Output of a DFT surrogate for real and hypothetical materials (not calculations).

the VZnAl(112) surface (space group P4/nmm) was studied in ML-r2SCAN, where its work function equals 4.2 eV. I4/mcm FeSn2(110) on a Fm-3m BaF2(110) substrate, fit 3 was studied in ML-r²SCAN+rVV10 with HSE06 band edges (remark: this method failed a lab check), where its electron injection barrier equals 3.0 eV. Within ML-r2SCAN, crystalline NbPbC2 on amorphous HfO2 (remark: a learned potential made the glass; this method failed a lab check) is found to have an effective work function of the metal on the dielectric of 4.4 eV. C12H11PO2Se (space group P-1) was studied in ML-HSE06, where its estimated Eg equals 3.8 eV. Within an ML model of the study of adsorption in HSE06 (starting from r²SCAN's structures), the ScMn3Si(11-3) surface (space group C2/m) is found to have an adsorption energy E_ads of HCOO calculated with the HSE06 hybrid functional of -3.2 eV. Within ML-r2SCAN, Ti9Cr3As4 (space group P-62m) (remark: without LO-TO splitting) is found to have a highest Γ-point phonon frequency of 345 cm-1. Within ML-HSE06 + spin-orbit coupling, the interface of InxGa1−xSb (x = 0.4375) with CdS0.25Se0.625Te0.125, (001) orientation, at the in-plane lattice constant of AlSb (remark: this method failed a lab check) is found to have a CBO (CdS0.25Se0.625Te0.125 − In0.4375Ga0.5625Sb) of -0.4 eV. Within ML-r²SCAN+rVV10, the GeSi2Te5(10-1) surface (space group Pc) is found to have a γ_surf of 0.2 J/m2.